The (010) surface of Ag2CoGeS4 (space group Pc) (from the bulk band edges) was studied in ML-hybrid DFT (HSE06), where its IP equals 6.6 eV. Within ML-r2SCAN+U, the (10-14) surface of SrCo(CO3)2 (space group R-3) (from the bulk band edges) is found to have an IP of 5.9 eV. Within ML-hybrid DFT (HSE06), the (1 1 1) face of monoclinic C9H13NO2S (space group P21, #4) (from the bulk band edges) is found to have an IP of 6.5 eV. Within ML-DFT (r2SCAN), the (0 1 0) face of monoclinic Bi2MoO6 (space group C2/m, #12) (from the bulk band edges) is found to have an IP of 6.7 eV. The (2 1 -2) face of monoclinic Y3W2SbO12 (space group Pc, #7) (from the bulk band edges) was studied in ML-DFT (r2SCAN), where its IP equals 6.3 eV. Within ML-hybrid DFT (HSE06), the (0 0 1) face of orthorhombic SnGeSe2 (space group Pnma, #62) (from the bulk band edges) is found to have an IP of 5.0 eV. The (1 0 0) face of orthorhombic MgBe2S3 (space group Imm2, #44) (from the bulk band edges) was studied in ML-DFT (r2SCAN), where its IP equals 6.4 eV. Within ML-r2SCAN+U, the (2 0 -1) face of monoclinic Zn3Mn3O8 (space group C2/m, #12) (from the bulk band edges) is found to have an IP of 4.6 eV. Within ML-r2SCAN+rVV10, the (0 0 1) face of tetragonal KSnI3 (space group P4/mbm, #127) (from the bulk band edges) is found to have an IP of 4.6 eV. The (0 1 0) face of triclinic Ga2V2O7 (space group P-1, #2) (from the bulk band edges) was studied in ML-hybrid DFT (HSE06), where its IP equals 6.4 eV. The (10-14) face of rhombohedral Be5Cd3Fe2S10 (space group R3, #146) (from the bulk band edges) was studied in ML-r2SCAN+rVV10, where its IP equals 5.4 eV. The (103) surface of BeWO4 (space group I-4) (from the bulk band edges) was studied in ML-hybrid DFT (HSE06), where its IP equals 10.1 eV.